Formula; Symmetry; Case; Functional; Remark; Result
Nb3Au2 on CdZnTe2(001); -; -; ML-r²SCAN with HSE06 band edges; this method failed a lab check; Schottky barrier to the conduction band 0.8 eV
a-Se97Sn3; -; -; ML-r²SCAN+rVV10; a learned potential made the glass; elastic modulus (E) 12 GPa
a-Ga0.51K0.39Si0.1O1.16; -; -; ML-r²SCAN+rVV10; a learned potential made the glass; volumetric mass density 3.6 g/cm^3
LaIr2/β-Ga2O3 (-201) Schottky contact; -; -; ML-r²SCAN; -; interfacial energy per unit area (γ_int) -1.3 J m⁻²
Fm-3m Pt (100)/P-43m Cu3TaS4 (100) contact; -; -; ML-r²SCAN+rVV10 with HSE06 band edges; this method failed a lab check; Schottky barrier to the conduction band 1.4 eV
CrHf3S6; R-3; S and Cr on each other's sites, charge: 0; ML-r²SCAN; -; total energy change on exchanging the positions of two nearby atoms 4.7 eV
Sm2MgS4; Fd-3m; -; ML-vdW-DF3-opt2; -; ΔEf -2.0 eV atom⁻¹
MgBe3Se8(100); Pa-3; -; ML-r²SCAN; -; ionization potential 5.5 eV